Within ML-HSE, monoclinic Bi2HgS4 (No. 12) is found to have a predicted least direct gap of 2.02 eV.
Within ML-r²SCAN, monoclinic Si2Ni9GeRh3 (No. 12) is found to have an elastic constant (C33) of 348 GPa.